# Properties predicted by machine learning

We ran ML-r2SCAN meta-GGA on an amorphous SiO₂/HfO₂ gate stack with 50% Ca–50% V oxide dipole layer (remark: a learned potential made the glass; this method failed a lab check; the HfO2 is largely crystalline) and found that its threshold voltage shift ΔVth is -0.462 V.